# Predictions of a model fitted to DFT (not simulated directly)

[ML-r2SCAN+rVV10 shifted to the HSE06 gap] Ba₆N₂PCl₃ [C2/m]: birefringence at 589 nm = 0.07